Estimates for ideal, clean interfaces

compound; functional; remark; work of separation W_sep [J/m2]
I4/mcm Mo2B(101) on R3m GeTe(11-20); ML-predicted r2SCAN+rVV10; this method failed a lab check: work of separation; 2.67